Predictions of a model fitted to DFT for possibly hypothetical materials (not first-principles results)

amorphous 81.7TiO$_2$·7.5Nb$_2$O$_5$·10.8ZnO | ML-DFT-r2SCAN (remark: a learned potential made the glass) | low-frequency dielectric constant 30
amorphous Hf61B39 oxynitride with 5% N | ML-DFT-r2SCAN (remark: a learned potential made the glass) | low-frequency dielectric constant 13